Estimates, from a fitted model

Columns: ML-estimated band gap [eV]; ML-estimated coefficient of thermal conductivity [W/(m K)]; ML-estimated highest phonon frequency [THz]
Pbcm Y4Fe(SbS5)2 is 1.0 1.2 11
Zr3Co2O9 is 2.2 3.5 23
I-42d CuInS0.92Te1.08 is 1.1 3.0 9.0
RhZn0.2Si2.8P3 is 1.7 10 15
Sr5Ti3Ga4O17 is 3.4 3.3 23
R-3m NaInS1.7Se0.3 is 2.8 1.4 8.8
Cs2SnI5.01Br0.99 is 1.4 0.37 5.4
In0.95Ga0.05As is 0.45 11 6.9
La3.99Nd0.01FeSb2S10 is 1.0 1.0 11
Sr2Ni0.79Mg0.21WO6 is 3.2 2.8 26
AsNb0.5O4Ru0.5 is 1.9 2.9 28
CsAlB14 is 1.7 20 34
Sn0.11Pb0.89Se is 0.10 1.3 1.5
Mn0.08Cd3.92Sb2I3 is 1.8 0.68 5.5
RbSbHg2 is 0.39 0.65 4.0
CrISe is 1.1 2.9 8.5